Rough figures, taken from calculations and perturbed at random

θ-Al₂O₃, Au hopping between interstitial positions, q = +1 by approximate DFT (r2SCAN) → migration energy barrier along the [0 1 0] direction 0.64 eV
Y2O3 (Ia-3), Zr migration by the vacancy mechanism, bixbyite, on Y's site, paired with a vacancy of Y, charge -2 by approximate hybrid DFT (HSE06) → 3D migration energy barrier Em 3.08 eV
ZnTe, P hopping between interstitial positions, q = -1 by approximate hybrid DFT (HSE06) (remark: The final single points moved r2SCAN's barrier by -0.15 eV, so it depends on the k-points, or on which electronic state a run finds) → migration barrier at least along [1 0 1̄] 0.88 eV
rutile TiO₂, migration of the Al_Ti–V_Ti pair, q = -5 by approximate DFT (r2SCAN) (remark: The guest and the vacancy have formal charges of one sign, so they may repel, and be kept together only by the definition) → 3D migration energy barrier Em 1.67 eV
CaF2 (Fm-3m), Na migration by the interstitial mechanism, fluorite-type, charge +1 by approximate DFT (r2SCAN) → 3D migration energy barrier Em 2.75 eV
zircon-type ZrSiO₄, Mn hopping between interstitial positions, q = 0, unpaired electrons: 3 by approximate DFT (r2SCAN) → migration energy barrier along the [0 0 1] direction 0.02 eV
GaAs, migration of the Se_As–V_As pair, q = -2 by approximate DFT (r2SCAN) → 3D migration energy barrier Em 3.04 eV
rhombohedral YOF, vanadium hopping between interstitial positions, q = +2, unpaired electrons: 3 by approximate DFT (r2SCAN) (remark: r2SCAN's barrier changed by +0.32 eV from the smaller supercell to the larger, so it may not be converged in the cell's size; In r2SCAN the search met a form with two or more host atoms on other elements' sites, 3.3 eV under the path's top) → 3D migration energy barrier Em 3.8 eV
α-quartz GeO₂, Co hopping between interstitial positions, q = +2, unpaired electrons: 3 by approximate DFT (r2SCAN) → migration energy barrier along the [0 0 1] direction 0.15 eV
bulk 2H-WS₂, migration of the N_S–V_S pair, q = +1 by approximate DFT (r2SCAN) → barrier to migration along the (0 0 1) plane 3.51 eV
rock-salt ZrN, migration of the Ag_Zr–V_Zr pair by approximate DFT (r2SCAN) → 3D migration energy barrier Em 3.4 eV
hexagonal BN, Sn hopping between interstitial positions, q = +2 by approximate hybrid DFT (HSE06) → barrier to migration along the (0 0 1) plane 0.13 eV
zircon-type HfSiO₄, Fe hopping between interstitial positions, q = +3, unpaired electrons: 5 by approximate DFT (r2SCAN) → migration energy barrier along the [0 0 1] direction 0.07 eV
ZnSe, migration of the Na_Zn–V_Zn pair, q = -3 by approximate hybrid DFT (HSE06) (remark: The guest and the vacancy have formal charges of one sign, so they may repel, and be kept together only by the definition; In r2SCAN a form with the empty site further from the guest, or the host further rearranged, lies up to 0.2 eV below the lowest compact form; The r2SCAN search in 128 sites also met a path whose top is at only about 1.0 eV) → 3D migration energy barrier Em 1.38 eV